Surrogate-model predictions

When I4/mmm WSi2(001) on I4/mmm In(110) is calculated with ML-r2SCAN+rVV10, the work of separation is 1.64 J/m².

We ran ML-r2SCAN+rVV10 on Nb₃Se₄(11-20) [P6₃/m] grown on BaH₂(011) [Pnma] (remark: this method failed a lab check: work of separation) and found that its work of separation is 0.81 J/m².